Surrogate-model predictions

We ran surrogate DFT-HSE06 on Sc on Ce's site next to interstitial Cl in ceria (CeO2) (space group Fm-3m) (remark: shallow levels aren't counted) and found that its transition level above valence band (0/-1) is 2.64 eV. When the V_W–Zr_W center in 2H-tungsten disulfide (space group No. 194) is calculated with ML-estimated DFT-HSE06, the binding energy (positive if they attract) (Zr_W(-1) + v_W(-1) → Zr_W–v_W(-2)) is 0.84 eV. When the I_Ge–Bi_Ge center in diamond-cubic germanium (space group No. 227) is calculated with ML-predicted DFT-HSE06, the binding energy (positive if they attract) (between neutral defects) is 0.9 eV. We ran ML-DFT-HSE06 on the Sr_Al–O_N center in wurtzite aluminum nitride and found that its binding energy (positive if they attract) (O_N(+1) + Sr_Al(0) → O_N–Sr_Al(+1)) is 1.08 eV.